compound; space group; system; method; remark; result
Ba2BiV3O11; P-1; -; ML-r2SCAN; without LO-TO splitting; maximum zone-center phonon frequency (no LO-TO splitting) 939 cm-1
AgCuWSe4; No. 23; H_i defect; an ML model of the study of a defect (r2SCAN+rVV10, against HSE06's band edges); further charges may be stable; defect formation energy at mid-gap under the most favorable growth conditions 1.75 eV